Machine-learning estimates, not calculations

{"formula": "GaP", "case": "diffusion of interstitial nitrogen, -1 charge state", "xc": "ML-r2SCAN", "migration barrier [eV]": 1.52}